Estimated by a model fitted to DFT

compound  method  remark  work of separation [J/m²]
cubic Co₂MnGa(110) on top of trigonal MgI₂(01-11)  ML-predicted r2SCAN+rVV10  this method failed a lab check: work of separation  0.7
tetragonal FePt(101) on top of rhombohedral Ba₂PCl(0001)  ML-predicted r2SCAN+rVV10  this method failed a lab check: work of separation  0.7
tetragonal ZrH₂(101) on top of hexagonal WC(10-11)  ML-predicted r2SCAN+rVV10  -  3.3
Cmcm NiB(111) on Fm-3m Co2FeAl(110)  ML-predicted r2SCAN+rVV10  -  4.4
cubic ZnS(110) on top of rhombohedral BiFeO₃(11-20)  ML-predicted r2SCAN+rVV10  -  1.2
cubic Ar(100) on top of tetragonal Cs₂HgO₂(110)  ML-predicted r2SCAN+rVV10  -  0.1
orthorhombic HfSi₂(021) on top of hexagonal MnAs(10-11)  ML-predicted r2SCAN+rVV10  -  1.9
cubic Ti₂C(111) on top of α-Ti₃AlC₂(0001)  ML-predicted r2SCAN+rVV10  -  5.2
cubic Ir(100) on top of L12 ThRh₃(100)  ML-predicted r2SCAN+rVV10  -  5.3
monoclinic ZrSe₃(001) on top of cubic KCl(110)  ML-predicted r2SCAN+rVV10  -  0.2
Im-3m Mo(110) on I4/m Ga2Te5(101)  ML-predicted r2SCAN+rVV10  this method failed a lab check: work of separation  2.7
cubic Laves phase NdPt₂(110) on top of hexagonal HfB₂(10-11)  ML-predicted r2SCAN+rVV10  -  3.4
Fm-3m HoS(100) on Fm-3m YB12(100)  ML-predicted r2SCAN+rVV10  -  2.2
rutile IrO₂(110) on top of CsCl-type TmTl(110)  ML-predicted r2SCAN+rVV10  -  4
fluorite-type DyH₂(111) on top of hexagonal WC(10-11)  ML-predicted r2SCAN+rVV10  -  2.7
β-MoTe₂(001) on top of cubic GaSb(110)  ML-predicted r2SCAN+rVV10  this method failed a lab check: work of separation  0.2
rhombohedral B₁₃C₂(01-12) on top of rhombohedral CaPtF₆(11-20)  ML-predicted r2SCAN+rVV10  this method failed a lab check: work of separation  2.3
TiSi₂(010) [Cmcm] on top of rhombohedral AlF₃(01-12)  ML-predicted r2SCAN+rVV10  this method failed a lab check: work of separation  0.8
cubic Pd₃Sn(111) on top of cubic HfO₂(111)  ML-predicted r2SCAN+rVV10  this method failed a lab check: work of separation  0.7
trigonal CaCd₂Sb₂(0001) on top of trigonal CaMg₂Bi₂(0001)  ML-predicted r2SCAN+rVV10  -  1.2
I4/mmm BaO2(001) on I4/mcm KN3(001)  ML-predicted r2SCAN+rVV10  -  0.4
hexagonal YB₂(10-11) on top of orthorhombic Na₂PtO₂(010)  ML-predicted r2SCAN+rVV10  this method failed a lab check: work of separation  1.4
antifluorite Na₂O(111) on top of tetragonal TeO₂(101)  ML-predicted r2SCAN+rVV10  -  0.8
cubic Pd₃Sn(100) on top of cubic ZrRu(100)  ML-predicted r2SCAN+rVV10  -  4.6
hcp Tl(10-10) on top of hexagonal MgTe(10-10)  ML-predicted r2SCAN+rVV10  this method failed a lab check: work of separation  0.4
Pm-3m PdCu3(100) on Pnma IrSi(101)  ML-predicted r2SCAN+rVV10  -  3.4
Pm-3m FeRh(100) on P-3m1 PdTe2(0001)  ML-predicted r2SCAN+rVV10  -  2.4
monoclinic Pt₃Si(110) on top of cubic ThN(111)  ML-predicted r2SCAN+rVV10  -  4.6
orthorhombic CaCl₂(100) on top of orthorhombic Zn₂SnO₄(001) [spinel (100)]  ML-predicted r2SCAN+rVV10  -  0.6
hcp Tl(10-10) on top of cubic NiAl(110)  ML-predicted r2SCAN+rVV10  -  1.4
hexagonal WN(10-12) on top of tetragonal Ba₂ZrO₄(001)  ML-predicted r2SCAN+rVV10  this method failed a lab check: work of separation  2
cubic Co₂MnSi(111) on top of hexagonal Sr₃GaN₃(0001)  ML-predicted r2SCAN+rVV10  this method failed a lab check: work of separation  2.5